Formula; Space group; System; Theory; Remark; Result
AuCu4Tb(110) surface; F-43m, no. 216; -; an ML model of the study of adsorption in HSE06+D4 (starting from r2SCAN's structures); -; S adsorption energy (HSE06+D4) -2.76 eV
Ac2GeSe4; Fd-3m; Ge on Se's site; ML-r2SCAN+rVV10 with HSE06 band edges; further charges may be stable; trap level E_t − E_v (1-/0) 1.13 eV